IrSi₃P₃ (P1) | ML-DFT-r2SCAN | electron effective mass: 0.44 m_e